cubic ZnMg3S4 (P-43m), germanium at the magnesium position
functional: ML-r2SCAN with HSE06 band edges
remark: further charges may be stable
(+1/0) defect level above the top of the valence band: 2.05 eV

rhombohedral PdSc2Sb2 (R3m)
functional: ML-DFT-r2SCAN
shear modulus: 40.9 GPa

Os(0001) on GeO2(100) (rutile structure)
functional: ML-r2SCAN+rVV10
remark: this method failed a lab check
work of separation: 1.43 J m-2

rhombohedral BiYB2O6 (R-3), vacant bismuth site, in the growth limit that most favours this defect
functional: ML-r2SCAN with HSE06 band edges
remark: further charges may be stable
midgap formation energy: 0.82 eV

cubic OsRhTa2 (221) (Fm-3m)
functional: ML-r2SCAN+rVV10
work function Φ: 4.36 eV

interface of LaGa0.75Sc0.25O3 with BiAl0.75Ga0.25O3 grown on Ba0.5Sr0.5Hf0.75Ti0.25O3(001)
functional: an ML model of a dielectric-dependent hybrid+SOC
remark: this method failed a lab check
conduction-band edge of BiAl0.75Ga0.25O3 above that of LaGa0.75Sc0.25O3: -2.62 eV

K7Zr2Pd (P4/nmm)
functional: ML-DFT-r2SCAN
shear modulus: 3.99 GPa

orthorhombic NaCu3Si7RhW3 (Cmc21), silicon–tungsten anti-site defect pair, charge: 0
functional: ML-DFT-r2SCAN
defect formation energy E_form of a closely spaced antisite pair: 2.38 eV

bilayer V3GeBr6
functional: ML-r2SCAN+rVV10
remark: this method failed a lab check
work of separation: 0.218 J m-2

monoclinic Cs6Cl5 (C2/m)
functional: ML-r2SCAN+rVV10
Drude plasma energy ħΩ_p: 0.92 eV

orthorhombic Zr2Ba3S7 (121) (Pnma)
functional: ML-r2SCAN+rVV10
surface energy per unit area: 0.71 J m-2

orthorhombic Ge2SnS6 (Ibam)
functional: ML-DFT-HSE06
optical permittivity ε_opt: 4.87

tetragonal ZnBaAsF (P4/nmm), gallium at the zinc position
functional: ML-DFT-HSE06
remark: further charges may be stable
(0/-1) defect level above the top of the valence band: 1.06 eV

MoSe2(0001)/PbTe(100) junction
functional: ML-r2SCAN+rVV10
remark: this method failed a lab check
work of separation: 0.35 J m-2

tetragonal SnPt5P (P4/mmm)
functional: ML-PBEsol+SOC
room-temperature resistivity: 39.0 μΩ·cm

LiNiPO4 (Cc)
functional: ML-r2SCAN+U and HSE06
static relative permittivity: 6.9

hexagonal W4HfC5 (21-30) (P63/mmc)
functional: ML-DFT-r2SCAN
surface energy per unit area: 3.55 J m-2

amorphous Se46Mg28Sc17Al9 oxynitride with 23% N
functional: ML-DFT-r2SCAN
remark: a learned potential made the glass
formation energy: -2.06 eV atom⁻¹

cubic PtK2Cl6 (110) (Fm-3m), from the bulk band edges
functional: ML-DFT-HSE06
E_vac − E_VBM: 8.16 eV

monoclinic PdCs3F6 (P21/c)
functional: ML-DFT-r2SCAN
remark: without LO-TO splitting
highest phonon wavenumber at q = 0 (without LO–TO splitting): 518 1/cm

triclinic Ba8Se3S3O2 (P-1)
functional: ML-r2SCAN and r2SCAN+rVV10
optical permittivity ε_opt: 4.49

amorphous Sb66Y34 oxynitride with 36% N
functional: ML-DFT-r2SCAN
remark: a learned potential made the glass
estimated gap with tail states: 2.22 eV

triclinic Co2MnSr3F12 (P1)
functional: ML-PBEsol+U
static relative permittivity: 10.4

bilayer GeI2
functional: ML-r2SCAN+rVV10
remark: this method failed a lab check
work of separation: 0.202 J m-2